Rough figures, taken from calculations and perturbed at random

Q: What does approximate HSE06 give for Zn substituting for Ga beside substitutional Li on the Ga sublattice in wurtzite GaN [P63mc]?
A: The transition level for -1/-2 relative to the VBM is 0.9 eV.

Q: What does approximate HSE06 give for the F_O-Si_Hf pair in HfZrO4 [Pc] (an ordered alloy)?
A: The energy gain upon F_O(+1) + Si_Hf(0) → F_O–Si_Hf(+1) is 0.37 eV.

Task: estimate the approximate HSE06 result for As on Ga's site next to Zn on Ga's site in zinc-blende GaAs.
Answer: binding energy (positive if they attract) (between neutral defects) 1.09 eV

Q: What does approximate HSE06 give for the nearest-neighbour configuration of P at a site normally held by Si and interstitial C in 4H-SiC?
A: The energy gain upon P_Si(+1) + C_i(0) → P_Si–C_i(+1) is 0.35 eV.

Q: What does approximate HSE06 give for S replacing an O atom beside Ca on the Hf site in monoclinic HfO2 (remark: the host may rearrange around Ca_Hf–S_O(+6); Ca_Hf–S_O(+6) may not be converged; Ca_Hf–S_O(+4) may not be converged)?
A: The energy of the +6/+4 transition above the valence band top is 0.62 eV.

Task: estimate the approximate HSE06 result for a complex of Al replacing an In atom and Zn substituting for In in cubic In2O3.
Answer: binding energy (positive if they attract) (between neutral defects) -0.07 eV

Task: estimate the approximate HSE06 result for the nearest-neighbour pair of the F-on-O substitution and the Ca_La substitutional defect in rhombohedral LaAlO3.
Answer: binding energy evaluated at mid-gap 0.48 eV

Task: estimate the approximate HSE06 result for the F_O-N_O pair in monoclinic ZrO2 [P21/c].
Answer: ε(0/-1) measured down from the conduction band edge 0.29 eV

Task: estimate the approximate HSE06 result for the N_O-N_O complex in α-Al2O3 (remark: the host may rearrange around N_O–N_O(+3)).
Answer: fixed-charge binding energy for N_O(+1) + N_O(+2) → N_O–N_O(+3) 2.82 eV

Task: estimate the approximate HSE06 result for the P_C-Si_C complex in diamond (remark: the host may rearrange around P_C–Si_C(-3)).
Answer: stabilization energy of the pair in P_C(0) + Si_C(0) + 3 e⁻ → P_C–Si_C(-3) -0.7 eV

Task: estimate the approximate HSE06 result for the Pt_Si-Si_i pair in diamond cubic Si [Fd-3m] (remark: Pt_Si–Si_i(+1) has rearranged away from the named sites).
Answer: complex binding energy, Pt_Si(0) + Si_i(+1) → Pt_Si–Si_i(+1) 3.16 eV

Q: What does approximate HSE06 give for the B_Si-C_O pair in alpha-quartz SiO2 [P3221]?
A: The pair binding energy at total charge 0 is 3.73 eV.